Estimates for ideal, clean interfaces

1. film of Zr (0001) on VSi2 (11−21): ML-predicted r2SCAN+rVV10 (remark: this method has passed no lab check, and failed one on pairs that react) W_sep 4.06 J/m2
2. Ti9Se2 (100) (Pbam)/Mo3Ge (110) (Pm-3n) interface: ML-predicted r2SCAN+rVV10 W_sep 4.87 J/m2
3. Ta (110) (Im-3m)/Al2O3 (11-23) (R-3c) interface: ML-predicted r2SCAN+rVV10 (remark: this method failed a lab check: work of separation) W_sep 2.12 J/m2
4. KN3 (112) (I4/mcm)/CuInO2 (11-20) (R-3m) interface: ML-predicted r2SCAN+rVV10 W_sep 0.7 J/m2
5. LaPb3 (110) (Pm-3m)/HfRu (110) (Pm-3m) interface: ML-predicted r2SCAN+rVV10 W_sep 2.19 J/m2
6. film of CuZn (110) on ZrSi (111): ML-predicted r2SCAN+rVV10 (remark: this method has passed no lab check, and failed one on pairs that react) W_sep 2.68 J/m2
7. MoTe2 (001) (P2_1/m)/InOF (011) (Fddd) interface: ML-predicted r2SCAN+rVV10 (remark: this method failed a lab check: work of separation) W_sep 0.41 J/m2
8. Ca3SnO (110) (Pm-3m)/PbTe (110) (Fm-3m) interface: ML-predicted r2SCAN+rVV10 W_sep 1.2 J/m2